Machine-learning estimates, not calculations

film of trigonal SrMg2N2(10-11) on orthorhombic PbO(100) by ML-r2SCAN+rVV10 => separation work 0.43 J m⁻²
Pm-3m LaCd(111) on Fm-3m HfO2(111) by ML-r2SCAN+rVV10 (remark: this method failed a lab check: work of separation) => separation work 1.18 J m⁻²
film of cubic YZn(100) on rhombohedral BaNiF6(10-10) by ML-r2SCAN+rVV10 (remark: this method failed a lab check: work of separation) => separation work 6.83 J m⁻²
interface between K(110) and MoN(10−10) by ML-r2SCAN+rVV10 (remark: this method has passed no lab check, and failed one on pairs that react) => ideal work of separation (W_sep) 1.04 J m⁻²
film of tetragonal Sn(110) on tetragonal Tb2O2Te(101) by ML-r2SCAN+rVV10 (remark: this method failed a lab check: work of separation) => separation work 0.8 J m⁻²
Pm-3m TbMg(110) on P63/mmc Ti2AlN(0001) by ML-r2SCAN+rVV10 => separation work 2.88 J m⁻²
R-3c Ni3C(11-23) on P2/c ScTaO4(010) by ML-r2SCAN+rVV10 (remark: this method failed a lab check: work of separation) => separation work 1.14 J m⁻²
film of cubic VN(100) on rhombohedral Ba3Nb2O8(01-12) by ML-r2SCAN+rVV10 (remark: this method failed a lab check: work of separation) => separation work 0.65 J m⁻²